Surrogate-model predictions

ML-predicted hybrid DFT (HSE06) gives the Y(Si)–Ge(Si) center in β-silicon nitride (remark: shallow levels aren't counted) a transition level below conduction band (0/-1) of 4.85 eV.
surrogate hybrid DFT (HSE06) gives the N(O)–Ag(Ge) center in rutile germanium dioxide (remark: shallow levels aren't counted) a transition level below conduction band (0/-1) of 2.02 eV.
estimated hybrid DFT (HSE06) predicts that In on Sn's site next to interstitial Cr in rutile SnO2 in P42/mnm (remark: shallow levels aren't counted) has a transition level below conduction band (+1/0) of 0.09 eV.
surrogate hybrid DFT (HSE06) gives an interstitial vanadium atom complexed with a Te atom occupying an O lattice site in cubic yttrium oxide (remark: shallow levels aren't counted) a transition level below conduction band (+3/+2) of 3.27 eV.
estimated hybrid DFT (HSE06) gives Br on O's site next to interstitial N in monoclinic HfO2 in P21/c (remark: shallow levels aren't counted) a transition level below conduction band (+6/+4) of 5.53 eV.
surrogate hybrid DFT (HSE06) predicts that the Zr(Mo)–Ti(Mo) center in 2H-molybdenum disulfide in No. 194 (remark: shallow levels aren't counted) has a transition level below conduction band (-1/-2) of 1.27 eV.
estimated hybrid DFT (HSE06) gives the Vac(As)–W(B) center in c-boron arsenide (remark: shallow levels aren't counted) a transition level below conduction band (0/-1) of 0.31 eV.
surrogate hybrid DFT (HSE06) predicts that the C(i)–Al(Si) center in α-quartz silica in No. 154 (remark: shallow levels aren't counted) has a transition level below conduction band (+1/0) of 4.29 eV.
surrogate hybrid DFT (HSE06) gives the Cr(i)–As(N) center in α-gallium nitride (remark: shallow levels aren't counted) a transition level below conduction band (+3/+2) of 2.53 eV.
surrogate hybrid DFT (HSE06) predicts that the N(As)–C(Ga) center in zinc-blende gallium arsenide (remark: shallow levels aren't counted) has a transition level below conduction band (+1/0) of 0.54 eV.
ML-estimated hybrid DFT (HSE06) gives an interstitial vanadium atom complexed with a Si interstitial in diamond cubic silicon in No. 227 (remark: shallow levels aren't counted) a transition level below conduction band (0/-1) of 0.04 eV.
ML-hybrid DFT (HSE06) gives the Co(i)–Mo(Al) center in theta-alumina (remark: shallow levels aren't counted) a transition level below conduction band (0/-1) of 0.89 eV.
surrogate hybrid DFT (HSE06) predicts that Ag on Ti's site next to interstitial C in anatase TiO2 in I41/amd (remark: shallow levels aren't counted) has a transition level below conduction band (+1/-1) of 0.37 eV.